- Zn2Si2S6 (C2/m): ML-HSE double refraction 0.185
- AgGaTe2 (I-42d): ML-r²SCAN double refraction 0.020
- ZnMg2N2 (I4/mmm): ML-r2SCANh, of the electrons alone, at long wavelengths double refraction 0.381
- TlCeCuS3 (Cmcm): ML-HSE double refraction 0.432
- La(SeO3)Cl (Pnma): ML-r²SCAN double refraction 0.098
- FrBr (francium bromide) (Pm-3m): ML-r2SCAN and r2SCAN+rVV10 double refraction 0.001
- Y3AgSiS7 (P63): ML-r2SCAN, of the electrons alone, at long wavelengths double refraction 0.027
- SrY2Si2Se8 (Cc): ML-r2SCAN, of the electrons alone, at long wavelengths double refraction 0.068
- KBaVO4 (Pnma): ML-HSE double refraction 0.023
- Ti2P4Se7S7 (Fddd): ML-HSE double refraction 0.356
- CaMgO2 (calcium magnesium oxide) (R-3c): ML-r²SCAN double refraction 0.006
- CaMg2AlSb3 (P-4m2): ML-HSE double refraction 0.108